Estimated by a model fitted to DFT

surrogate r²SCAN+rVV10 run on MnTe(10-10) (P6_3/mmc)/K2PdCl6(111) (Fm-3m) stack finished: work of separation (WoS) = 0.27 J/m^2
surrogate r²SCAN+rVV10 run on MgO(100) (Fm-3m)/BaCu2O2(001) (I4_1/amd) stack finished: work of separation (WoS) = 0.83 J/m^2
surrogate r²SCAN+rVV10 run on P63/mmc V2AlC(0001) on C2/c SnNb2O6(001) (remark: this method failed a lab check: work of separation) finished: work of separation (WoS) = 2.74 J/m^2
surrogate r²SCAN+rVV10 run on FeAs2(001) (Pnnm)/CdF2(110) (Fm-3m) stack finished: work of separation (WoS) = 1.11 J/m^2
surrogate r²SCAN+rVV10 run on TiAlN2(001) (P4/mmm) [rock salt (100)]/Gd2BiO2(001) (I4/mmm) stack finished: work of separation (WoS) = 1.99 J/m^2
surrogate r²SCAN+rVV10 run on Cmcm LaRh(010) on P42/mnm Ti2N(110) finished: work of separation (WoS) = 2.42 J/m^2
surrogate r²SCAN+rVV10 run on Mo3Al2C(110) (P4_132)/FeNi3(110) (Pm-3m) stack finished: work of separation (WoS) = 4.39 J/m^2
surrogate r²SCAN+rVV10 run on SrPd5(10-10) (P6/mmm)/LaCu2(10-11) (P6/mmm) stack finished: work of separation (WoS) = 3.78 J/m^2
surrogate r²SCAN+rVV10 run on Ce(001) deposited on PtSi(210) (remark: this method has passed no lab check, and failed one on pairs that react) finished: interfacial cleavage energy = 3.33 J/m^2
surrogate r²SCAN+rVV10 run on Si3N4(10-10) (P6_3/m)/SnTe(111) (Fm-3m) stack finished: work of separation (WoS) = 1.19 J/m^2
surrogate r²SCAN+rVV10 run on IrGe(001) (Pnma)/Ag2SO4(111) (Fddd) stack (remark: this method failed a lab check: work of separation) finished: work of separation (WoS) = 1.43 J/m^2
surrogate r²SCAN+rVV10 run on P4/mmm TiAl(110) on P4/mmm K2PdCl4(111) (remark: this method failed a lab check: work of separation) finished: work of separation (WoS) = 1.68 J/m^2